Machine-learning estimates, not calculations

| Crystal | Symmetry | Case | Functional | Association energy (E_F at the CBM, positive if bound) [eV] |
|---|---|---|---|---|
| 2H-MoS2 | P63/mmc | interstitial K next to interstitial N | surrogate HSE | 0.9 |